Machine-learning estimates, not calculations

Task: estimate the estimated r2SCAN+rVV10 result for P63/mmc Mg(0001) on P-62m CaAgP(10-10) (remark: this method failed a lab check: work of separation).
Answer: W_sep 1.68 J m-2

Task: estimate the estimated r2SCAN+rVV10 result for Sm2O2S(0001)/hexagonal Si3N4(0001).
Answer: W_sep 3.24 J m-2